These calculated values have been blurred a little, so none is exact

[approximate HSE06] baddeleyite-type HfO2, Sn substituting for Hf adjacent to the Cu_i defect: binding energy with the Fermi level at mid-gap = 0.11 eV